# Machine-learning estimates for real and hypothetical materials

ML-r²SCAN+rVV10 with HSE06 band edges run on NaBr (100)/Lu2O3 (110) heterojunction finished: valence band offset (NaBr relative to Lu2O3) = -0.33 eV
ML-HSE06 hybrid DFT run on triclinic silver ditungstate [P-1, #2], (01-1) face, from the bulk band edges finished: ionization energy = 7.28 eV